# Neural-network predictions for possibly hypothetical materials (not first-principles results)

[ML-DFT-r2SCAN] Mg2 Se2 Te1 Zn1 [Pmn2_1], temperature: 300 K: phonon thermal conductivity of the isotopically pure crystal = 10.4 W/(m·K)
[ML-r2SCAN+rVV10] amorphous Ga26As10Te30Se34 (at.%) (remark: a learned potential made the glass): mass density = 5.00 g/cm3
[ML-r2SCAN+rVV10] PtIn2GeS5 [P32], (11-21) surface: surface energy σ = 0.60 J m⁻²
[ML-DFT-r2SCAN] Bi3 Hf2 Mg6 Zr1 [Imm2]: E_f = -0.12 eV atom⁻¹
[ML-r2SCAN and r2SCAN+rVV10] Cs2 Hg2 Te4 Zn1 [Ibam]: high-frequency dielectric constant ε∞ = 6.54
[ML-DFT-r2SCAN] crystalline RhW on amorphous ZrO2 (remark: a learned potential made the glass): work of separation with slabs frozen at the interface geometry = 2.86 J m⁻²
[ML-DFT-r2SCAN] Mo3Ba on amorphous HfSiO4 (remark: a learned potential made the glass; this method failed a lab check): effective work function of the metal on the dielectric = 3.64 eV
[ML-RPBE] Mg4Ta6Mo6InSiC9 [Cm], (001) surface: ΔE_S (RPBE) = -1.20 eV
[ML-DFT-r2SCAN] Nb3 Rh3 Zn7 [Imm2], (1 0 1) surface plane: E_ads of OH (r2SCAN) = -1.58 eV
[ML-DFT-r2SCAN] Mo7 V1 [R-3m], (0001) surface plane: work function = 3.89 eV
[ML-HSEsol] Sr5Hf4S13 [I4/mmm]: static dielectric constant = 54.7
[ML-DFT-r2SCAN] Ca2Mg4Nb3N9 [Pnma]: average electron effective mass = 1.21 m₀
[ML-r2SCAN+U and HSE06] Cr2 Mn1 O6 Zn1 [R3]: static dielectric constant = 13.5
[ML-r2SCAN+rVV10 with HSE06 band edges] tetragonal ZnSnP2(100) on top of monoclinic Ag2SiS3(001): valence band offset ΔEv (positive if lower in Ag2SiS3) = 0.66 eV
[ML-DFT-r2SCAN] Ba5 F1 Re3 S15 [P6_3cm]: average electron effective mass = 5.6 m₀
[ML-DFT-r2SCAN] Ge1 N1 Sn3 [Cmcm], (0 1 1) surface plane: surface energy σ = 0.49 J m⁻²